Rough figures, taken from calculations and perturbed at random.

For a system consisting of C on O's site next to Hf on Ga's site in beta-Ga2O3 (C2/m) (remark: the host may rearrange around C_O–Hf_Ga(+3); the host may rearrange around C_O–Hf_Ga(+2)), the approximate PBE0 transition level above valence band (+3/+2) is about 2.07 eV.
Checked the approximate DFT (r2SCAN) transition level above valence band (+2/+1) for Ca on La's site next to N on O's site in rhombohedral LaAlO3 (R-3c) (remark: the host may rearrange around Ca_La–N_O(+1)) and got about 0.61 eV.
The approximate DFT (r2SCAN) value of the transition level above valence band (0/-2) for a C_Al-C_Al pair in alpha-Al₂O₃ (remark: the host may rearrange around C_Al–C_Al(0); C_Al–C_Al(0) may not be converged) is 4.5 eV.
The approximate PBE0 data give the transition level above valence band (+1/0) for an As_Si-Vac_Si pair in α-quartz SiO₂ (P3₂21, #154) (remark: As_Si–v_Si(+1) may not be converged) as about 2.8 eV.
Q: What is the approximate hybrid DFT (HSE06) transition level above valence band (+1/0) for S_C in C (Fd3̄m, #227)? A: 3.93 eV.
In approximate DFT (r2SCAN), the transition level above valence band (-1/-2) associated with an Al_C-B_C pair in diamond (C) is about 3.69 eV.
For a Ca_Al-Si_Al pair in AlN, the transition level above valence band (+2/+1) at the approximate hybrid DFT (HSE06) level of theory is about -0.28 eV.
The approximate DFT (r2SCAN) data give the transition level above valence band (0/-1) for a Zn_Ga-Vac_Ga pair in ZnGaInO₄ (P2/m, #10, atomically ordered alloy) (remark: the host may rearrange around Zn_Ga–v_Ga(0); the host may rearrange around Zn_Ga–v_Ga(-1)) as 0.96 eV.
The table lists the approximate DFT (r2SCAN) transition level above valence band (-2/-3) for a Sc_Hf-Vac_O pair in baddeleyite-type HfO₂ (remark: at or just beyond a band edge in HSE06) as 5.50 eV.
